| Compound | Symmetry | Method | Vibrational free energy (50 K) [meV/atom] |
|---|---|---|---|
| Al2Au2TeO3 | Fmmm | ML-DFT (r2SCAN) | 56.3 |
| ordered SrSe0.75Te0.25 | R-3m | ML-r2SCAN+rVV10 | 20.4 |
| WMo2Hf21O48 | Fm-3m | ML-DFT (r2SCAN) | 68.0 |
| Ni3(PO4)2 | P-1 | ML-DFT (r2SCAN) | 88.0 |
| MgZrN2 | R-3m | ML-DFT (r2SCAN) | 68.1 |
| La4K5Ge4O16F | I-4 | ML-DFT (r2SCAN) | 56.5 |
| C19H38O7 | P1 | ML-DFT (r2SCAN) | 208.4 |
| CdIrNaH6 | F-43m | ML-DFT (r2SCAN) | 152.5 |